## Sr2InSbO6 (C2/m)
ML-DFT (r2SCAN) results
index of refraction (n): 2.0

## Ti₅Sn (#65)
ML-DFT (r2SCAN) results
VLT (10 nm film): 22 %

## Mn3CrAsIr3O16 (I-4m2)
ML-DFT (r2SCAN) results
phonon band center: 402 1/cm

## Ti₃Ni₈Al (#160)
ML-DFT (r2SCAN) results
interband imaginary permittivity ε″ at 1 eV: 54

## Mg3Ti2NbN6 (C2/m)
ML-DFT (r2SCAN) results
universal anisotropy index (5G_V/G_R + K_V/K_R − 6): 0.12

## Ti2Ga (Pmma)
ML-DFT (r2SCAN) results
R_min at the reflectivity dip: 50 %

## alpha-barium fluorozirconate
ML-r2SCAN+SOC results
spin splitting of the valence band: 0.0 meV

## Sm₈MgCu₈Hg₇ (#2)
ML-DFT (r2SCAN) results
spectral position of the reflectivity minimum: 481 nm